Surrogate-model predictions for known or invented materials (not simulated directly):

We ran ML-DFT-r2SCAN on a neutral chromium vacancy defect in La3CrW2C3 (space group Cmcm) (under chromium-rich conditions) and found that its defect formation enthalpy ΔHf is 1.51 eV. When KCuSe4 (space group P21/c) is calculated with ML-DFT-r2SCAN, the r2SCAN-calculated ε_inf is 7.75. We ran ML-r2SCAN with HSE06's shift on amorphous Ge39Si23Te29S9 (remark: a learned potential made the glass; this method failed a lab check) and found that its predicted Tauc-plot optical bandgap is 0.65 eV. When fluorine at the oxygen position in fresnoite (Ba2TiSi2O8) is calculated with ML-DD-RSH-CAM (remark: further charges may be stable), the transition level ε(+1/0) measured from the VBM is 5.42 eV. We ran ML-r2SCAN with HSE06's shift on amorphous Se0.49In0.28Sb0.23 (remark: a learned potential made the glass; this method failed a lab check) and found that its predicted Tauc-plot optical bandgap is 0.72 eV. We ran ML-r2SCAN+rVV10 on the PtTe/ZrSe2 monolayer contact and found that its rigid work of separation is 0.30 J/m². We ran ML-DFT-r2SCAN on La2Zn5Ag10Pd3 (space group Pccm) and found that its formation energy from the elements is -0.28 eV/atom. We ran ML-DFT-r2SCAN on the (01-12) face of Y3Ag2Cu7 (space group R-3m) and found that its work function φ is 3.48 eV. When a hydrogen interstitial defect in Zn4Te3Se (space group P-43m) is calculated with an ML model of the study of a defect (r2SCAN+rVV10, against HSE06's band edges) (remark: further charges may be stable), the E_f(defect) at EF = (EV + EC)/2 for the most favorable chemical potentials is 2.13 eV. When the interface between RuAl(110) and scheelite-structured PbWO4(001) is calculated with ML-r2SCAN+rVV10 with HSE06 band edges, the Schottky barrier to the conduction band is 1.53 eV. When the (010) face of RbCrSbO6 (space group Ima2) is calculated with ML-DFT-r2SCAN, the surface energy is 0.66 J/m². When Ho on Sr's site in SrGe4O9 (space group P321) (in the growth that favours it most) is calculated with ML-r2SCAN with HSE06 band edges (remark: further charges may be stable), the formation energy for EF in the middle of the band gap is 0.82 eV. We ran ML-DFT-r2SCAN on Gd3Mg6ZnAg5Ir (space group Imm2) and found that its plasma frequency is 3.51 eV. We ran ML-DFT-HSE06 on the (110) surface of Ca4MgAl2Si3O14 (space group P1) (from the bulk band edges) and found that its VBM depth below vacuum is 7.46 eV. When an orthorhombic antiperovskite Sr3SiO(100)/tetragonal Cs2HgO2(001) junction is calculated with ML-r2SCAN+rVV10 with HSE06 band edges, the VBO (Sr3SiO relative to Cs2HgO2) is 3.33 eV. We ran ML-r2SCAN+U on Lu14CoNi14O36 (space group P21/c) and found that its predicted band gap Eg is 3.02 eV. When Sm6Ti6MnCo9Ge16 (space group P3m1) is calculated with ML-DFT-PBEsol, the modulus of elasticity in shear is 74 GPa. We ran ML-r2SCAN+U on CaSr7MnTi7O24 (space group R3m) (remark: without LO-TO splitting) and found that its highest optical phonon frequency at Γ is 852 1/cm. When an AlAs/Si1−xSnx (x = 0.09375) heterostructure on a (001) Ge substrate is calculated with ML-HSE06 + spin-orbit coupling (remark: this method failed a lab check), the VBO (AlAs relative to Si0.90625Sn0.09375) is -0.64 eV. We ran ML-r2SCAN+D3 on amorphous S0.68Ge0.18Sb0.14 (remark: a learned potential made the glass) and found that its form. energy is -0.22 eV/atom. When Hf4Ru5In (space group R-3m) is calculated with ML-DFT-r2SCAN, the bulk modulus is 207 GPa. When Pu2Ti2SiNi2O11 (space group Imm2) is calculated with ML-r2SCAN+U, with HSE06's ε∞, the static dielectric constant ε0 is 19.1. When the (001) face of Zr2ZnCo9Ir3Rh (space group P2/m) is calculated with ML-DFT-r2SCAN, the surface energy is 2.07 J/m². When the (201) face of Y2Zr2Te3 (space group C2/m) is calculated with ML-DFT-r2SCAN, the work function φ is 3.30 eV. We ran an ML model of a dielectric-dependent hybrid + spin-orbit coupling on a KTaxNb1−xO3 (x = 0.5)/SrSnO3 heterostructure on a (001) PbHf0.25Ti0.75O3 substrate (remark: this method failed a lab check) and found that its VBO (KTa0.5Nb0.5O3 relative to SrSnO3) is 0.59 eV. When an In0.125Al0.6875Ga0.1875N/AlxGa1−xN (x = 0.0625) heterostructure on a (10−10) Al0.1875Ga0.8125N substrate is calculated with ML-HSE06 + spin-orbit coupling (remark: this method failed a lab check), the CBO (Al0.0625Ga0.9375N relative to In0.125Al0.6875Ga0.1875N) is -0.25 eV. We ran ML-r2SCAN+rVV10 on the (0001) face of Y2H4S (space group R-3m) (from the bulk band edges) and found that its VBM depth below vacuum is 5.32 eV. We ran ML-DFT-r2SCAN on a neutral carbon vacancy defect in Ta2ZnCr6C4 (space group I-4) (under carbon-rich conditions) and found that its defect formation enthalpy ΔHf is 1.70 eV. When Mg3CdS4 (space group P-43m) is calculated with ML-HSEsol, the predicted band gap Eg is 3.74 eV. When a neutral selenium vacancy defect in Na2SrSiSe4 (space group I-42m) (under selenium-rich conditions) is calculated with ML-DFT-r2SCAN, the defect formation enthalpy ΔHf is 2.86 eV. When Ra2HoH6 (space group R-3m) is calculated with ML-DFT-HSE06, the formation energy from the elements is -0.49 eV/atom. When SrCrO4 (space group Cm) is calculated with ML-DFT-r2SCAN, the formation energy from the elements is -2.49 eV/atom.